Surrogate-model predictions

1. Pnma TiSi(110) on Pm-3m PdCu3(100): surrogate r2SCAN+rVV10 interfacial work of separation 3.1 J/m^2